Machine-learning estimates, not calculations

| Crystal | Functional | Ideal work of separation (W_sep) [J/m²] |
|---|---|---|
| InVO4(011) (Cmcm)/Gd3BiO3(20-1) (C2/m) junction | surrogate r2SCAN+rVV10 | 2.35 |
| Fd-3m LaPt2(111) on Fd-3m YPt2(111) | surrogate r2SCAN+rVV10 | 3.81 |